Q: What does ML-r2SCAN+rVV10 and r2SCAN give for SrCaMgP2 (space group Cmc21)?
A: The Eb (electron polaron) is 36 meV.

Task: estimate the ML-r2SCAN+rVV10 and r2SCAN result for ZnInAlTeSe3 (space group P1).
Answer: Eb (electron polaron) 12 meV

Q: What does ML-r2SCAN+rVV10 and r2SCAN give for InCuTeAs2Se2 (space group P-1)?
A: The Eb (electron polaron) is 5 meV.

Task: estimate the ML-r2SCAN+rVV10 and r2SCAN result for Y2PtSe4 (space group Pbam).
Answer: Eb (electron polaron) 21 meV

Q: What does ML-r²SCAN give for MgSc2O4 (space group P1)?
A: The Eb (electron polaron) is 285 meV.

Task: estimate the ML-r2SCAN+rVV10 and r2SCAN result for Sr2MgAs2 (space group Ibam).
Answer: Eb (electron polaron) 29 meV

Q: What does ML-r²SCAN give for Sr2HfZr2O8 (space group Cmc21)?
A: The Eb (electron polaron) is 217 meV.

Q: What does ML-r2SCAN+U give for Na2NiO2 (space group Immm)?
A: The Eb (electron polaron) is 165 meV.